Machine-learning estimates, not calculations

cuprite cuprous oxide, pair made of K replacing Cu and interstitial vanadium | ML-predicted HSE06 (remark: shallow levels aren't counted) | acceptor ionization energy (0/-1) 2.01 eV
polar orthorhombic HfO2, Mn interstitial beside a Ta atom occupying a Hf site | ML-HSE06 (remark: shallow levels aren't counted) | ε(+3/+2) above the valence band maximum 2.52 eV
Si2N2O [Cmc21], O_N-Sb_Si complex | ML-predicted HSE06 (remark: shallow levels aren't counted) | transition level above valence band (+2/0) 2.07 eV
quartz-type GeO2, S on O's site next to interstitial Cu | ML-HSE06 (remark: shallow levels aren't counted) | (+3/+2) level measured from the valence band maximum 0.48 eV
wurtzite AlN, complex of substitutional Nb on the Al sublattice and a W atom occupying an Al site | ML-predicted HSE06 (remark: shallow levels aren't counted) | ε(+3/+2) − E_V 2.27 eV
low quartz (SiO2), complex of the Cr_i defect and N at a site normally held by O at nearest-neighbour separation | ML-estimated HSE06 (remark: shallow levels aren't counted) | +1/0 thermodynamic level (from VBM) 4.33 eV
corundum (Al2O3), Lu on Al's site next to interstitial Co | surrogate HSE06 (remark: shallow levels aren't counted) | thermodynamic 0/-1 level above the valence band 7.01 eV
wurtzite GaN, C atom occupying a Ga site paired with Hf substituting for Ga | ML-estimated HSE06 (remark: shallow levels aren't counted) | transition level above valence band (+1/0) 3.02 eV